Surrogate-model predictions

crystal  method  remark  work of separation [J/m²]
BaH2 (100) (Pnma)/PdP2O6 (210) (Pmna) interface  surrogate r2SCAN+rVV10  -  2.58
VN (100) (Fm-3m)/BiOI (001) (P4/nmm) interface  surrogate r2SCAN+rVV10  this method failed a lab check: work of separation  0.53
Xe (100) (Fm-3m)/ZnSb2O6 (100) (P42/mnm) interface  surrogate r2SCAN+rVV10  -  0.22
HfSi2 (010) (Cmcm)/Cu3Ge (001) (Pmmn) interface  surrogate r2SCAN+rVV10  -  2.95
Au (110) (Fm-3m)/Ca2PI (10-14) (R-3m) interface  surrogate r2SCAN+rVV10  this method failed a lab check: work of separation  1.47
CoSi2 (110) (Fm-3m)/B6P (10-11) (R-3m) interface  surrogate r2SCAN+rVV10  this method failed a lab check: work of separation  3.77
Co2FeSi (111) (Fm-3m)/Li (100) (Im-3m) interface  surrogate r2SCAN+rVV10  -  2.72
Co2B (110) (I4/mcm)/NbRu (110) (P4/mmm) interface  surrogate r2SCAN+rVV10  -  5.62
HfSi (001) (Pnma)/W (111) (Im-3m) interface  surrogate r2SCAN+rVV10  -  3.88
ZnIn2Te4 (001) (I-4)/ZnSe2 (100) (Pa-3) interface  surrogate r2SCAN+rVV10  -  0.57
VRh3 (100) (Pm-3m)/MgAg (110) (Pm-3m) interface  surrogate r2SCAN+rVV10  -  3.5
BaSe (100) (Fm-3m)/PbS (100) (Fm-3m) interface  surrogate r2SCAN+rVV10  -  0.45